formula, symmetry, case, functional, remark, result
GeS (germanium(II) sulfide), "Pnma, no. 62", "Oᵢ center, in the growth limit that most favours this defect", ML-r²SCAN+rVV10 with HSE06 band edges, further charges may be stable, midgap formation energy 1.42 eV
beta-triboron silicide, -, Hᵢ center, "an ML model of the study of a defect (r²SCAN, against HSE06's band edges)", further charges may be stable, "defect formation energy (DFE) with EF at the center of the band gap, under defect-favoring growth conditions 1.29 eV"